Estimated by a model fitted to DFT

hexagonal gallium mononitride, nearest-neighbor Crᵢ–La_Ga pair | estimated HSE06 | binding energy (positive means attraction) for La_Ga[0] + Crᵢ[3+] -> (La_Ga–Crᵢ)[3+] 0.34 eV
monoclinic hafnium(IV) oxide, nearest-neighbor Na_Hf–Al_Hf pair | surrogate HSE06 | binding energy (positive means attraction) for Al_Hf[1−] + Na_Hf[3−] -> (Al_Hf–Na_Hf)[4−] -0.1 eV
diamond cubic Si in Fd-3m, interstitial Cl next to interstitial K | ML-predicted HSE06 | binding energy (positive means attraction) for Clᵢ[1+] + Kᵢ[1+] -> (Clᵢ–Kᵢ)[2+] -0.02 eV
diamond-cubic Ge in Fd-3m, F on Ge's site next to P on Ge's site | ML-estimated HSE06 | binding energy (positive means attraction) for F_Ge[0] + P_Ge[1+] -> (F_Ge–P_Ge)[1+] 1.03 eV
2H-tungsten(IV) sulfide in #194, nearest-neighbor Hᵢ–Sn_W pair | ML-HSE06 | binding energy (positive means attraction) for Sn_W[2−] + Hᵢ[1+] -> (Sn_W–Hᵢ)[1−] 1.53 eV
hafnium(IV) silicate (HfSiO₄) in #141, nearest-neighbor Sn_Si–Re_Hf pair | ML-HSE06 | binding energy (positive means attraction) for Re_Hf[1+] + Sn_Si[0] -> (Re_Hf–Sn_Si)[1+] 0.21 eV
bixbyite scandium sesquioxide, nearest-neighbor Clᵢ–Al_Sc pair | ML-estimated HSE06 | binding energy (positive means attraction) for neutral pair from neutral constituents 0.7 eV
h-boron nitride in #194, nearest-neighbor Zr_B–Sc_B pair | estimated HSE06 | binding energy (positive means attraction) for Sc_B[0] + Zr_B[1−] -> (Sc_B–Zr_B)[1−] 1.07 eV
3C-SiC in F-43m, Al on Si's site next to O on Si's site | ML-predicted HSE06 | binding energy (positive means attraction) for Al_Si[1−] + O_Si[2+] -> (Al_Si–O_Si)[1+] 1.2 eV
cubic diamond (carbon), nearest-neighbor Naᵢ–Sn_C pair | surrogate HSE06 | binding energy (positive means attraction) for Sn_C[0] + Naᵢ[1+] + 2 e⁻ -> (Sn_C–Naᵢ)[1−] 0.46 eV
wurtzite zinc monoxide, nearest-neighbor Sr_Zn–N_O pair | estimated HSE06 | binding energy (positive means attraction) for N_O[3+] + Sr_Zn[0] + h⁺ -> (N_O–Sr_Zn)[4+] 0.37 eV
zinc-blende GaP in F-43m, Ba on Ga's site next to interstitial K | ML-HSE06 | binding energy (positive means attraction) for Ba_Ga[0] + Kᵢ[1+] -> (Ba_Ga–Kᵢ)[1+] 0.33 eV
sapphire (aluminum(III) oxide), nearest-neighbor Si_Al–Be_Al pair | ML-predicted HSE06 | binding energy (positive means attraction) for Be_Al[1+] + Si_Al[1+] -> (Be_Al–Si_Al)[2+] -0.08 eV
zinc blende Si₀.₅Ge₀.₅, nearest-neighbor Cuᵢ–P_Si pair, modeled as an ordered alloy | ML-HSE06 | binding energy (positive means attraction) for P_Si[1+] + Cuᵢ[1+] -> (P_Si–Cuᵢ)[2+] -0.28 eV
monoclinic gallium sesquioxide, nearest-neighbor Nᵢ–N_O pair | surrogate HSE06 | binding energy (positive means attraction) for N_O[1+] + Nᵢ[1+] -> (N_O–Nᵢ)[2+] 1.17 eV
bixbyite In2O3 in Ia-3, Hf on In's site next to Se on O's site | ML-HSE06 | binding energy (positive means attraction) for Hf_In[1+] + Se_O[6+] -> (Hf_In–Se_O)[7+] -1.7 eV